Estimates, from a fitted model

Columns: ML-estimated static dielectric constant; ML-estimated band gap [electronvolts]; ML-estimated Young's modulus [GPa]; ML-estimated temperature of fusion [kelvin]
TlSbS2O8: 16.7, 4.47, 34.3, 716
CaH4N2: 6.6, 4.48, 48.6, 763
Ca3Sr2Nb4O15: 39.9, 3.95, 165, 1911
ScCoO3: 16.4, 1.72, 279, 1990
RbZnCrC4O5: 5.9, 3.07, 59, 1170
Ba0.15Sr2.85La3B5O15: 13.5, 6.18, 117, 1760
ordered Cs0.5Na0.5H: 10.0, 4.39, 22.3, 678
PbMn0.54Hf0.46O3: 160, 2.07, 165, 1641
BeNaGd2RhO6: 14.8, 2.63, 173, 1893
SeF: 5.8, 3.23, 15.8, 324
TiZnTe3: 24.4, 0.21, 44.2, 1144
Sb2Sn3Se8: 55, 0.94, 41.8, 917
Si0.23N0.77: 4.84, 5.43, 114, 830
Ca4AlB3O10 [Cm]: 9.2, 6.72, 126, 1644
Sr2GeS4 [Pnma]: 10.7, 3.05, 47.2, 1517
In(NO3)3: 4.83, 4.31, 21.1, 490
PtTiO4: 25.4, 1.88, 237, 1743
Sr7Ho6SnO18: 16.8, 5.04, 148, 2304
Tl6PtS11: 24.0, 1.29, 32.8, 795
Ba3P2O6 [P-1]: 10.5, 4.99, 64, 1646
Y4Ti0.03Hf2.97O12: 19.8, 5.19, 237, 2671
Ti3GeO8: 40.2, 3.16, 233, 1802
O3PbSn0.4Ti0.6: 702, 3.35, 125, 1459
PdSr2O4 [P4/ncc]: 11.7, 1.28, 142, 1713
Sr2Ti3Zn3O11: 57, 3.32, 191, 1673
Ni2MgGe2S7: 11.1, 1.51, 79, 1210
Ca4GdFe3O10: 20.1, 2.27, 149, 1831
Ge5Sb4O15: 9.3, 3.95, 67, 1135
Ba2Ge2MnSeO10 [Pnma]: 9.9, 3.25, 82, 1430
Ca0.83Ba0.17MnO3: 36.0, 1.56, 228, 1861
Ca4YBi3O10: 20.9, 3.36, 90, 1510
PbGe0.25Mo0.75O3: 43.0, 2.28, 87, 1276